Rough figures, taken from calculations and perturbed at random

monoclinic hafnium oxide (P21/c), interstitial Au diffusion, q=-1 by approximate r²SCAN (remark: The r2SCAN search in 96 sites also met a path whose top is at only about 1.6 eV) → Em in the (1 0 0) plane 2.9 eV